Estimated by a model fitted to DFT

- CuZn(110) on ZnO(10−10) (wurtzite structure): surrogate r2SCAN+rVV10 (remark: this method failed a lab check: a work of adhesion's change between two substrates) ideal work of separation (W_sep) 1.4 J/m²
- TiTe2(0001) (P-3m1) deposited on NdB6(111) (Pm-3m): surrogate r2SCAN+rVV10 separation work 0.49 J/m²
- Ti2InN(10-10) (P63/mmc) deposited on HfSiO4(110) (I41/amd): surrogate r2SCAN+rVV10 (remark: this method failed a lab check: work of separation) separation work 0.94 J/m²
- I4/mcm W2B(101) on Fm-3m Pt(111): surrogate r2SCAN+rVV10 separation work 5.33 J/m²
- Fm-3m CaSe(100) on P212121 KAs(001): surrogate r2SCAN+rVV10 separation work 0.31 J/m²
- AlGaN2(010) (Pmc21) [wurtzite (10-10)] deposited on SrF2(111) (Fm-3m): surrogate r2SCAN+rVV10 separation work 0.72 J/m²
- Fm-3m Ni(111) on I4/mcm Hf2Si(211): surrogate r2SCAN+rVV10 separation work 4.36 J/m²
- Bi(01-12) (R-3m) deposited on SnTe(110) (Fm-3m): surrogate r2SCAN+rVV10 (remark: this method failed a lab check: work of separation) separation work 0.44 J/m²
- Pd2Ge(11-21) (P-62m) deposited on V(110) (Im-3m): surrogate r2SCAN+rVV10 separation work 4.13 J/m²
- I-42d ZnGeAs2(110) on Fm-3m CdF2(110): surrogate r2SCAN+rVV10 separation work 1.16 J/m²
- MoSi2(101) (I4/mmm) deposited on Na3OCl(110) (Pm-3m): surrogate r2SCAN+rVV10 (remark: this method failed a lab check: work of separation) separation work 1.35 J/m²
- I4/mmm In(101) on Pm-3n Mo3Si(100): surrogate r2SCAN+rVV10 separation work 2.78 J/m²